Estimates for ideal, clean interfaces

P4/mmm NbIr(110) on P-3m1 Er2O2Se(0001) by ML-r2SCAN+rVV10 (remark: this method failed a lab check: work of separation) => ideal work of separation (W_sep) 2.1 J m-2